Estimates, from a fitted model

Furthermore, Pr<sub>0.29</sub>Ho<sub>0.71</sub>VO<sub>4</sub> exhibits an ML-estimated band gap of 3.73 eV.
Furthermore, SrPd<sub>2</sub>S<sub>4</sub> exhibits an ML-estimated band gap of 1.00 eV.
Furthermore, Sr<sub>3</sub>Y<sub>2</sub>Cu<sub>2</sub>S<sub>2</sub>O<sub>5</sub> exhibits an ML-estimated band gap of 3.55 eV.
Furthermore, FeF<sub>2.25</sub>Cl<sub>0.75</sub> exhibits an ML-estimated band gap of 3.32 eV.
Furthermore, GeSe<sub>0.11</sub>S<sub>0.89</sub> exhibits an ML-estimated band gap of 1.55 eV.
Furthermore, InAs<sub>0.98</sub>Si<sub>0.02</sub>Se [No. 62] exhibits an ML-estimated band gap of 1.15 eV.
Furthermore, N<sub>2</sub>H<sub>8</sub>Sn<sub>0.97</sub>Si<sub>0.03</sub>Cl<sub>6</sub> exhibits an ML-estimated band gap of 2.70 eV.
Furthermore, Te<sub>0.2</sub>S<sub>0.8</sub> exhibits an ML-estimated band gap of 2.03 eV.
Furthermore, BaScGe4N7 exhibits an ML-estimated band gap of 4.15 eV.
Furthermore, Zn<sub>0.91</sub>Ca<sub>0.09</sub>O exhibits an ML-estimated band gap of 3.34 eV.